Formula  Symmetry  Theory  Bulk modulus [GPa]
Rb10Si9Ge6Pb5O45  P-1, No. 2  ML-DFT-r2SCAN  54
C10H10Br2N2O3  P-1, No. 2  ML-r²SCAN+rVV10  14
Sc4Co3Ru  Im-3m, No. 229  ML-DFT-r2SCAN  110
V7N9  P-62c  ML-DFT (LDA)  312
MgLaRh2  Pm, No. 6  ML-DFT-r2SCAN  93
Al6Bi2Te3O9  P63mc, No. 186  ML-r²SCAN+rVV10  63
LiInSnSe4  I-4, No. 82  ML-r²SCAN+rVV10  26
CaZn3CuBi6Au5  P3, No. 143  ML-r²SCAN+rVV10  72
Y2RuTe  Pnma  ML-r²SCAN+D4  73
SrIrPGa2  P4/mmm, No. 123  ML-DFT-r2SCAN  92
bismuth nickel oxide (BiNiO3)  P21/c, No. 14  ML-DFT-r2SCAN  147
Co11Ir  P4/nmm  ML-DFT-r2SCAN  222
Ba2NpInTe3S3  C2, No. 5  ML-DFT-r2SCAN  32
Y2GaCr  P21/m, No. 11  ML-DFT-r2SCAN  61
Ni(AsF6)2  P-1, No. 2  ML-r²SCAN+U+rVV10  30
Zr5Al2  P4/mmm  ML-DFT-r2SCAN  101
BIBO (BiB3O6)  C2, No. 5  ML-DFT-r2SCAN  50
BaSc2As2O  P4/mmm, No. 123  ML-DFT-r2SCAN  77
Sr2Bi2Mo3SiO16  P-4, No. 81  ML-r²SCAN+rVV10  76
YAg4Au3  C2/m  ML-DFT-r2SCAN  108
V6AlSb  Pm-3, No. 200  ML-DFT-PBEsol  181
Hf3ZrNb2Al2  Pmmm, No. 47  ML-DFT-r2SCAN  124
Cs3Na3MgSnP4  R-3m, No. 166  ML-DFT-r2SCAN  24
Rb6AlS4  P63mc, No. 186  ML-r²SCAN+rVV10  18